The following values are all machine-learning estimates of the named functional's results, rather than calculations or measurements. Some random noise has been added.

Entry for a Fe–Br defect pair (Fe_i–Br_O) in cuprite (cuprous oxide): surrogate hybrid DFT (HSE06) binding energy Eb for neutral pair from neutral constituents (energy released on pairing) = 0.9 eV.
Surrogate hybrid DFT (HSE06) | a Ba–Ta defect pair (BaSn–TaSn) in cassiterite (SnO2) | binding energy (positive if they attract) (between neutral defects) | 3.2 eV
For the binding energy (positive if they attract) (between neutral defects) for B_i-C_Se in ZnSe (zinc selenide), the surrogate hybrid DFT (HSE06) value is 4.7 eV.
The surrogate DFT (r2SCAN) prediction for the interfacial segregation energy of an interstitial scandium atom at the interface between a-Al₂O₃ and Si₃Ge(001) (remark: an idealized interface; a learned potential made the glass) is -4.4 eV.
In this work, the E_b (positive means attraction) for neutral pair from neutral constituents for the Fe-H pair (Fe_i–H_i) in Si at the surrogate hybrid DFT (HSE06) level is 1.65 eV.
